These calculated values have been blurred a little, so none is exact

monoclinic HfO2 (space group P21/c), Lu on Hf's site next to Ta on Hf's site; approximate HSE06; (-1/-2) charge transition level above the VBM 5.29 eV
HfZrO₄ (HZO) (space group Pc), defect pair of a substitutional titanium impurity at the hafnium site and a substitutional carbon impurity at the oxygen site, an ordered alloy; approximate HSE06 (remark: some electrons of C_O–Ti_Hf(-3) may be the host's own); (-2/-3) charge transition level above the VBM 4.42 eV